Surrogate-model predictions

Compound	Functional	Ideal work of separation [J m-2]
Im-3m Ir3Ge7 (110) grown on I4/m Nb5Te4 (110)	surrogate r2SCAN+rVV10	1.36